Learned estimates of DFT results for materials that may not exist (not calculations).

ML-r2SCAN+D3 predicts that Se-Si-Ge glass (6 at.% Si and 4 at.% Ge, balance Se) (remark: a learned potential made the glass) has an estimated band gap E_g excluding band-tail states of 1.73 eV.
ML-DFT-HSE06 gives SiSrON glass (33.2 at.% Si, 4.5 at.% Sr, 44.8 at.% O and 17.4 at.% N) (remark: a learned potential made the glass) an estimated E_g including tail states of 4.46 eV.
ML-DFT-r2SCAN predicts that amorphous Si94Y6 oxynitride with 33% N (remark: a learned potential made the glass) has an estimated E_g including tail states of 3.56 eV.
ML-DFT-HSE06 gives S-Ge-Sb-As-Te glass (24 at.% Ge, 22 at.% Sb, 20 at.% As and 5 at.% Te, balance S) (remark: a learned potential made the glass) an estimated band gap E_g excluding band-tail states of 1.59 eV.
ML-DFT-HSE06 predicts that amorphous Ge22Si11S67 (remark: a learned potential made the glass) has an estimated band gap E_g excluding band-tail states of 3.16 eV.
ML-DFT-r2SCAN predicts that silicon titanium magnesium oxide glass (Ti/(Si+Ti+Mg) = 0.34, Mg/(Si+Ti+Mg) = 0.23) (remark: a learned potential made the glass) has an estimated E_g including tail states of 3.10 eV.
ML-r2SCAN+D3 gives S-Sb-Si glass (33 at.% Sb and 10 at.% Si, balance S) (remark: a learned potential made the glass) an estimated band gap E_g excluding band-tail states of 1.91 eV.
ML-DFT-HSE06 gives amorphous Ta62Si7S25Se6 (remark: a learned potential made the glass) an estimated band gap E_g excluding band-tail states of 2.93 eV.